Learned estimates of DFT results for real and hypothetical materials (not first-principles results):

| crystal | method | remark | gravimetric density [g/cm3] |
|---|---|---|---|
| S26Sb37Si37 glass | ML-r²SCAN+rVV10 | a learned potential made the glass | 3.93 |
| amorphous Al55Ni45 oxynitride with 11% N | ML-r²SCAN+rVV10 | a learned potential made the glass | 4.01 |